Calculated results with some random noise added

We ran approximate HSE06 on hafnium replacing an aluminum atom paired with nitrogen on the oxygen site in θ-Al2O3 (space group C2/m) and found that its transition level above valence band (+1/0) is 1.18 eV.

When a nearest-neighbor pair of F in place of one O atom and Al in place of one Hf atom in polar orthorhombic HfO2 is calculated with approximate HSE06, the energy lowering upon pairing, Al_Hf(-1) + F_O(-1) → Al_Hf–F_O(-2) is 0.44 eV.